Si₀.₆₉Al₀.₂Ti₀.₁₁Ox glass
functional: ML-r2SCAN
remark: a learned potential made the glass
static dielectric constant ε_0: 5.04

Cr₂MnPt₉ (P4/mmm, No. 123)
functional: ML-r2SCAN
enthalpy of formation: -0.39 eV atom⁻¹

GeP2 (Pnma), (001) surface, from the bulk band edges
functional: ML-HSE06
valence band maximum below the vacuum level: 5.86 eV

Mg2Al3TiS8 (P4mm)
functional: ML-r2SCAN+D4
bulk elastic modulus: 81 GPa

Zr₂Co₄Zn₃ (C2/m, No. 12)
functional: ML-r2SCAN
plasma frequency: 2.66 eV

LiTaO₃ (R3c, No. 161), Hᵢ
functional: an ML model of the study of a defect (r2SCAN, against HSE06's band edges, with one trapped carrier's self-interaction removed)
remark: further charges may be stable
defect formation energy at mid-gap under the most favorable growth conditions: 0.06 eV

Ba₄Ga₂HfTeO₁₂ (C2/m, No. 12)
functional: ML-r2SCAN
ε_inf: 4.37

LaMg (100) (Pm-3m)/FeSi₂ (001) (I4₁/amd)
functional: ML-r2SCAN+rVV10
remark: this method failed a lab check
work of interfacial separation: 3.35 J/m2

Ag₆F₅ (C2/m, No. 12)
functional: ML-r2SCAN
enthalpy of formation: -1.04 eV atom⁻¹

YZr₂Ta₂TiNO₁₁ (Pnma, No. 62)
functional: ML-r2SCAN
predicted energy band gap: 2.49 eV

Rb₈Li₈Mg₇VO₁₆ (P1, No. 1)
functional: ML-r2SCAN
electron effective mass m*: 0.47 m₀

Ge₂TaPO₆ (P-3, No. 147)
functional: ML-r2SCAN+U+rVV10
enthalpy of formation: -2.16 eV atom⁻¹